# Neural-network predictions for known or invented materials

ML-r2SCAN run on Mg3Zn2In2 (space group C2/m) finished: interband ε2 (0.5 eV) = 96
ML-r2SCAN run on FeCu6Ni2Rh16 (space group C2/m) finished: interband ε2 (0.5 eV) = 199
ML-r2SCAN run on Ac3LaZr4Hg6 (space group P4/mmm) finished: interband ε2 (0.5 eV) = 62
ML-r2SCAN run on TaIrMg2 (space group P4/mmm) finished: interband ε2 (0.5 eV) = 29.3
ML-r2SCAN+rVV10 run on Ag8NiPt3 (space group R-3m) finished: interband ε2 (0.5 eV) = 80
ML-r2SCAN run on Nb2C (space group P-62m) finished: interband ε2 (0.5 eV) = 53
ML-r2SCAN run on YbPt4As2 (space group P42/mnm) finished: interband ε2 (0.5 eV) = 72
ML-r2SCAN run on Zr3Pd (space group Pmma) finished: interband ε2 (0.5 eV) = 93
ML-r2SCAN run on MnPd7S2 (space group I4/mmm) finished: interband ε2 (0.5 eV) = 54
ML-r2SCAN run on Sr3Tl5 (space group Cmcm) finished: interband ε2 (0.5 eV) = 75
ML-r2SCAN run on ScMgZnSn (space group P-6m2) finished: interband ε2 (0.5 eV) = 25.1
ML-r2SCAN+rVV10 run on Sc2Ga3YSb4 (space group P-4m2) finished: interband ε2 (0.5 eV) = 53
ML-r2SCAN run on Ba2AlPdAu8 (space group P42/ncm) finished: interband ε2 (0.5 eV) = 58
ML-r2SCAN run on Mn5In3Tc5Rh3 (space group C2/c) finished: interband ε2 (0.5 eV) = 81
ML-r2SCAN+rVV10 run on Nd4Bi2SbSe (space group P2/m) finished: interband ε2 (0.5 eV) = 1.23
ML-r2SCAN+rVV10 run on Ca4PdZn (space group P4/mmm) finished: interband ε2 (0.5 eV) = 46